A fitted model's guesses for known or invented materials (not first-principles results)

TlNa₃F₆ [P2₁/c, No. 14], evaluated at temperature T = 300 K / ML-r2SCAN / k_L (no isotope scattering) 0.87 W/m-K